Estimates from a network trained on simulations for possibly hypothetical materials (not simulated directly):

| Formula | Theory | Conduction offset (film less substrate) [eV] |
|---|---|---|
| Ag$_{2}$SiO$_{3}$(010) grown on SrBiO$_{3}$(010) | ML-r2SCAN+rVV10 with HSE06 band edges | 0.26 |
| AlInP$_{2}$(100) [zincblende (110)] grown on BaH$_{2}$(100) | ML-r2SCAN+rVV10 with HSE06 band edges | -0.39 |
| LaGaO$_{3}$(100) grown on RuTe$_{2}$(110) | ML-r2SCAN+rVV10 with HSE06 band edges | 2.52 |
| R-3m Bi2GeTe4(0001) on Pm-3m BaSnO3(110), fit 2 | ML-r2SCAN+rVV10 with HSE06 band edges | 0.11 |